Values estimated by a neural network for possibly hypothetical materials:

MgHg2Se3 (Imm2), interstitial H by ML-DD-RSH-CAM (remark: further charges may be stable) → transition level above valence band (+1/0) 1.32 eV
Na2TlZn3P3S12 (P2), Zn on Na's site by ML-DFT-HSE06 (remark: further charges may be stable) → transition level above valence band (+1/0) 2.50 eV
tetragonal Ba4SrO5 (I4/m, tetragonal), La atom occupying a Sr lattice site by ML-r2SCAN with HSE06 band edges (remark: further charges may be stable) → transition level above valence band (+1/0) 3.49 eV
monoclinic YSc3Se6 (P21/m, monoclinic), Zr atom occupying a Sc lattice site by ML-r2SCAN with HSE06 band edges (remark: further charges may be stable) → transition level above valence band (+1/0) 1.13 eV
Sc3Au3Ag4 (I-43d), Ag vacancy by ML-r2SCAN with HSE06 band edges (remark: further charges may be stable) → transition level above valence band (+1/0) 0.33 eV
tetragonal Zn2SeS (P-4m2, tetragonal), Se on the Zn site by ML-r2SCAN with HSE06 band edges (remark: further charges may be stable) → transition level above valence band (+1/0) 0.62 eV
La4Si2O7Se3 (I41/amd), Zr on La's site by ML-DFT-HSE06 (remark: further charges may be stable) → transition level above valence band (+1/0) 2.16 eV
tetragonal RaFe2Se4 (I4/m, tetragonal), Sb atom occupying a Ra lattice site by ML-DFT-HSE06 (remark: further charges may be stable) → transition level above valence band (+1/0) 0.91 eV
orthorhombic IrS2 (Pnma, orthorhombic), B atom occupying a S lattice site by ML-r2SCAN with HSE06 band edges (remark: further charges may be stable) → transition level above valence band (+1/0) 0.27 eV
monoclinic Rb2Rh2US6 (C2/m, monoclinic), S on the Rh site by ML-DFT-HSE06 (remark: further charges may be stable) → transition level above valence band (+1/0) 0.56 eV
monoclinic Er3ScS6 (P21/m, monoclinic), Er on the Sc site by ML-r2SCAN+rVV10 with HSE06 band edges (remark: further charges may be stable; 4f levels left out) → transition level above valence band (+1/0) 0.01 eV
triclinic Hf3ZrO8 (P1, triclinic), Nb atom occupying a Hf lattice site by ML-DFT-HSE06 (remark: further charges may be stable) → transition level above valence band (+1/0) 3.68 eV
monoclinic C8H14 (P21/c, monoclinic), missing H atom by ML-r2SCAN with HSE06 band edges (remark: further charges may be stable) → transition level above valence band (+1/0) 1.55 eV
In3GdN4 (Cm), interstitial In by ML-DFT-HSE06 (remark: further charges may be stable) → transition level above valence band (+1/0) 1.20 eV
orthorhombic LiNb3O8 (Ibam, orthorhombic), interstitial O by ML-DFT-HSE06 (remark: further charges may be stable) → transition level above valence band (+1/0) 1.62 eV
rhombohedral Sn15SiS32 (R-3m, rhombohedral), C atom occupying a Sn lattice site by ML-DFT-HSE06 (remark: further charges may be stable) → transition level above valence band (+1/0) 0.41 eV